# Machine-learning estimates for possibly hypothetical materials

When Y2NdSi6N11 (space group P4bm) is calculated with ML-r2SCAN, the r2SCAN-calculated ε_inf is 4.90. When SnCa2S4 (space group P21) is calculated with ML-r2SCAN, the r2SCAN-calculated ε_inf is 5.08. We ran ML-r2SCAN on C13H13N3O (space group Pc) and found that its r2SCAN-calculated ε_inf is 2.96. When Cd2MnTe3 (space group Cmc21) is calculated with ML-HSE06, the high-frequency dielectric constant ε∞ is 6.67. We ran ML-HSE06 on Ta2ZnSr2O8 (space group P21/c) and found that its high-frequency dielectric constant ε∞ is 3.73. When CaPO3F·2H2O (space group P-1) is calculated with ML-r2SCAN and r2SCAN+rVV10, the high-frequency dielectric constant ε∞ is 2.35. We ran ML-r2SCAN on apatite-type V3Ba5O12Cl and found that its high-frequency dielectric constant ε∞ is 3.34. When EuAgF4 (space group Cmc21) is calculated with ML-r2SCAN, the high-frequency dielectric constant ε∞ is 3.11. We ran ML-HSE06 on HgLi2Te2 (space group I-42d) and found that its high-frequency dielectric constant ε∞ is 6.71. We ran ML-r2SCAN on NbLa3Sr4O11 (space group R3) and found that its high-frequency dielectric constant ε∞ is 3.88. We ran ML-HSE06 on Co2RaF6 (space group P-31m) and found that its high-frequency dielectric constant ε∞ is 2.21. When Mg3AsP (space group P4/mbm) is calculated with ML-HSE06, the high-frequency dielectric constant ε∞ is 8.4. We ran ML-HSE06, on the structure from r2SCAN on ordered NaAlSe0.5S1.5 (space group P312) and found that its high-frequency dielectric constant (HSE06) is 3.88. When BeCd3Te4 (space group P-43m) is calculated with ML-HSE06, the high-frequency dielectric constant ε∞ is 7.14. When Si2CN2F6 (space group P4/mbm) is calculated with ML-r2SCAN, the high-frequency dielectric constant ε∞ is 1.94. We ran ML-HSE06 on Na2P3O2 (space group P4/mmm) and found that its high-frequency dielectric constant ε∞ is 3.85. We ran ML-PBE0 on P2O5 (space group C2) and found that its high-frequency dielectric constant ε∞ is 2.46. We ran ML-r2SCAN on NbRu16Bi7O48 (space group P-31m) and found that its high-frequency dielectric constant ε∞ is 13.9. We ran ML-HSE06 on C14H8N2O8 (space group P-1) and found that its high-frequency dielectric constant ε∞ is 3.01. When Ti3Sc2Cd3O12 (space group P1) is calculated with ML-r2SCANh, the high-frequency dielectric constant ε∞ is 4.97. We ran ML-r2SCAN on AlCuS2 (space group Pna21) and found that its high-frequency dielectric constant ε∞ is 5.99. When MoVCuO6 (space group C2/m) is calculated with ML-HSE06, the high-frequency dielectric constant ε∞ is 6.89. We ran ML-HSE06 on GaS (space group Pnnm) and found that its high-frequency dielectric constant ε∞ is 6.51. We ran ML-HSE06 on SnAg2BaSeS3 (space group Cm) and found that its high-frequency dielectric constant ε∞ is 5.93. We ran ML-r2SCAN on Cs2Te (space group Pnma) and found that its r2SCAN-calculated ε_inf is 3.94. We ran ML-HSE06 on NiBr2 (space group R-3m) and found that its high-frequency dielectric constant ε∞ is 4.23. We ran ML-HSE06 on Fe3Gd8Ba3O18 (space group P-1) and found that its high-frequency dielectric constant ε∞ is 4.27. We ran ML-r2SCAN on PtScAs (space group F-43m) and found that its high-frequency dielectric constant ε∞ is 19.7. We ran ML-r2SCAN and r2SCAN+rVV10 on ordered RbAl0.75Ga0.25Cl4 (space group C2) and found that its high-frequency dielectric constant ε∞ is 2.49. When Sn2ErLa3S10 (space group P1) is calculated with ML-r2SCAN, the r2SCAN-calculated ε_inf is 7.47. We ran ML-HSE06 on NiHo2B4O10 (space group P21/c) and found that its high-frequency dielectric constant ε∞ is 3.46. We ran ML-r2SCAN on Ni2Ta2YPO11 (space group I212121) and found that its high-frequency dielectric constant ε∞ is 4.48.